Estimates, from a fitted model

# ML-estimated fundamental gap [eV]; ML-estimated Debye temperature θ_D [kelvin]
Ba3MoCl1.9Br0.1O5: 3.8 230
potassium yttrium oxide KYO<sub>2</sub>: 6.1 463
Ca<sub>2</sub>CuO<sub>2.9</sub>Se<sub>0.1</sub>: 2.0 486
Rb<sub>3</sub>NdLa<sub>2</sub>I<sub>2</sub>O<sub>9</sub>: 3.4 254
Na<sub>2</sub>CaV<sub>3.9</sub>P<sub>0.1</sub>O<sub>12</sub>: 2.9 401
CsCeGeS4: 2.7 204
KIn2Se6: 1.9 173
Mn0.31Zn0.69GeN2: 2.8 530
PbScSe2Br [I4/mmm]: 1.4 177
sodium potassium chloride Na<sub>0.94</sub>K<sub>0.06</sub>Cl: 8.3 307
Sr<sub>0.5</sub>Ba<sub>0.5</sub>ZnSO: 3.7 315
LaOGdSe<sub>2</sub>: 2.1 246
Si<sub>0.1</sub>Bi<sub>1.9</sub>S<sub>2</sub>Se: 0.8 180
rubidium cadmium bromide Rb<sub>2</sub>CdBr<sub>4</sub>: 4.1 129
gallium hafnium oxide Ga<sub>1.99</sub>Hf<sub>0.01</sub>O<sub>3</sub>: 5.0 559
nickel copper vanadium oxide Ni<sub>0.05</sub>Cu<sub>0.95</sub>V<sub>2</sub>O<sub>6</sub>: 1.9 404